Neural-network predictions for materials that may not exist.

| Formula | Space group | Method | Result |
|---|---|---|---|
| Mg2Mn8CoO13 | Pnma | ML-r²SCAN+U | longitudinal speed of sound 7.12 km/s |
| LaSm3Ge2O10 | P222_1 | ML-r²SCAN | frequency of the most intense IR-active phonon 511 cm^-1 |
| BaIn2Te2S2 | Cccm | ML-r²SCAN+rVV10 and r²SCAN | hole polaron binding energy 38 meV |
| MgGe | Pnma | ML-r²SCAN | N(E_F) 0.232 per eV per atom |